Rough figures, taken from calculations and perturbed at random

{"compound": "rutile germanium oxide", "system": "substitutional Ga impurity at the Ge site paired with a substitutional Al impurity at the Ge site", "method": "approximate HSE06 hybrid DFT", "charge-state transition level (0/1-) under the CBM [eV]": 4.04}
{"compound": "wurtzite gallium(III) nitride", "space_group": "P6_3mc, #186", "system": "N vacancy paired with a substitutional Sc impurity at the Ga site", "method": "approximate HSE06 hybrid DFT", "charge-state transition level (0/1-) under the CBM [eV]": 0.01}